ML estimates for real and hypothetical materials (not first-principles results):

formula, space group, system, functional, remark, result
hexagonal Na3As(0001) covered by cubic MgPd(110), -, -, ML-r²SCAN+rVV10 with HSE06 band edges, this method failed a lab check, n-SBH -0.14 eV
YInS3, No. 194, -, ML-r²SCAN, -, bulk elastic modulus 59 GPa
cubic GaP(100) on a cubic TiNiSn(100) substrate, -, -, ML-r²SCAN+rVV10, this method failed a lab check, ideal work of separation 2.76 J/m2
Cs2Na3Pd5F15, P-1, -, ML-r²SCAN, -, electronic part of the relative permittivity (εel) 2.84
VMnGe, No. 214, -, ML-r²SCAN, -, predicted energy band gap 0.00 eV
KNaFeO2, No. 66, -, ML-r²SCAN+U, -, hole effective mass 9.2 mₑ
VTaO5, No. 19, (011) surface plane, ML-r²SCAN, -, E_surf 0.81 J/m2
Ti3Pd5/H-terminated diamond(110) Schottky contact, -, -, ML-r²SCAN with HSE06 band edges, this method failed a lab check, n-SBH 4.81 eV
Ta2VN5, No. 14, "N-on-Ta antisite (N_Ta), in the growth that favours it most", ML-r²SCAN with HSE06 band edges, further charges may be stable, E_form (EF at midgap) 6.25 eV
SrNi3Nb2O8(OH)2, No. 166, "(0001) surface plane, from the bulk band edges", ML-r²SCAN+U, -, VBM depth below vacuum 4.83 eV
Ba2CdP2, No. 36, -, ML-r²SCAN+rVV10, -, formation energy from the elements -1.09 eV atom⁻¹
CsZn4As3, R-3m, (10-14) surface, ML-r²SCAN+rVV10, -, VBM depth below vacuum 3.47 eV